# Values estimated by a neural network for real and hypothetical materials (not simulated directly)

1. ZnO in P63mc, F on O's site: ML-r2SCAN with HSE06 band edges (remark: further charges may be stable) transition level above valence band (+1/0) 2.48 eV
2. rhombohedral CdIn4As4S in R3m, No. 160, F_S defect: ML-r2SCAN+rVV10 with HSE06 band edges (remark: further charges may be stable) transition level above valence band (+1/0) 0.46 eV
3. Rb2Pd3Se4 in Fddd, In on Se's site: ML-r2SCAN+rVV10 with HSE06 band edges (remark: further charges may be stable) transition level above valence band (+1/0) 0.48 eV
4. Cu3NbS4 in P-43m, F on S's site: ML-r2SCAN with HSE06 band edges (remark: further charges may be stable) transition level above valence band (+1/0) 1.73 eV
5. chalcopyrite Ga2SbAs, Mn_Ga defect: ML-r2SCAN+rVV10 with HSE06 band edges (remark: further charges may be stable) transition level above valence band (+1/0) 0.01 eV
6. ScBO3 in R-3c, I on O's site: ML-r2SCAN with HSE06 band edges (remark: further charges may be stable) transition level above valence band (+1/0) 5.29 eV
7. tetragonal Li8N2Te in I4_1md, No. 109, S_N defect: ML-r2SCAN with HSE06 band edges (remark: further charges may be stable) transition level above valence band (+1/0) 3.26 eV
8. monoclinic RhSi29N40 in Pm, No. 6, Al_Si defect: ML-r2SCAN with HSE06 band edges (remark: further charges may be stable) transition level above valence band (+1/0) 0.12 eV
9. CaTa2O6 in Pbcn, C on O's site: ML-HSE06 (remark: further charges may be stable) transition level above valence band (+1/0) 3.29 eV
10. monoclinic C2H4BrN3 in P2_1/c, No. 14, S_N defect: ML-HSE06 (remark: further charges may be stable) transition level above valence band (+1/0) 2.52 eV
11. Mg2HfZrO6 in R3, O vacancy: ML-HSE06 (remark: further charges may be stable) transition level above valence band (+1/0) 4.45 eV
12. SrTiMoO6 in P-1, interstitial O: ML-r2SCAN with HSE06 band edges (remark: further charges may be stable) transition level above valence band (+1/0) 1.59 eV